# Properties predicted by machine learning for known or invented materials (not simulated directly)

| crystal | theory | estimated energy gap of In0.125Al0.875As [eV] |
|---|---|---|
| In0.125Al0.875As/In0.4375Al0.3125Ga0.25P on In0.5Al0.5As(001) | ML-HSE06 + SOC | 1.71 |